## Ca3LaO4 (I4/mmm)
ML-r2SCAN meta-GGA results
lowest plasmon: 2 eV

## CoAl(110) on B-terminated aluminium diboride-type NbB2(0001)
ML-r2SCAN+rVV10 results
spacing: 1.7 Å